Machine-learning estimates, not calculations

{"formula": "Sr₄As₂O(001) grown on SiO₂(100) [I4̄2d]", "xc": "surrogate r2SCAN+rVV10", "interfacial work of separation [J/m²]": 1.72}
{"formula": "Fm-3m TiC(100) on Fm-3m K2SnCl6(100)", "xc": "surrogate r2SCAN+rVV10", "remark": "this method failed a lab check: work of separation", "interfacial work of separation [J/m²]": 0.25}
{"formula": "Co₂MnAl(100) grown on NiSi₂(111)", "xc": "surrogate r2SCAN+rVV10", "interfacial work of separation [J/m²]": 3.61}
{"formula": "CuAu₃(110) grown on BiFeO₃(112̄0)", "xc": "surrogate r2SCAN+rVV10", "remark": "this method failed a lab check: work of separation", "interfacial work of separation [J/m²]": 1.51}
{"formula": "AgInSe₂(101) grown on AlP(110)", "xc": "surrogate r2SCAN+rVV10", "interfacial work of separation [J/m²]": 0.68}
{"formula": "P63/mmc Tc(0001) on Ibam V6Si5(010)", "xc": "surrogate r2SCAN+rVV10", "interfacial work of separation [J/m²]": 4.81}
{"formula": "CaZn₂P₂(101̄1) grown on K₂HgO₂(001)", "xc": "surrogate r2SCAN+rVV10", "interfacial work of separation [J/m²]": 0.55}
{"formula": "NiSi₂(110) grown on Ga(001)", "xc": "surrogate r2SCAN+rVV10", "interfacial work of separation [J/m²]": 1.55}